Approximate values from a learned model.

When the junction between PbHfO3 and KNbO3, strained to La0.5Y0.5Al0.5Sc0.5O3 (001) is calculated with an ML model of a dielectric-dependent hybrid+SOC (remark: this method failed a lab check), the valence band offset of the first layer with respect to the second layer is 0.9 eV. When orthorhombic F5In2O2Y(010) surface (Pnma, No. 62) is calculated with ML-r2SCAN+rVV10, the surface energy γ is 0.9 J/m^2.